# Machine-learning estimates for known or invented materials

We ran ML-r²SCAN+rVV10 shifted to the HSE06 gap on RbMgBr3 [P63/mmc] and found that its direct absorption onset at α = 1 μm⁻¹ is 5.57 eV. We ran ML-r²SCAN+U shifted to the HSE06 gap on K2CrF7 [C2/c] and found that its index of refraction n for 589 nm light is 1.66.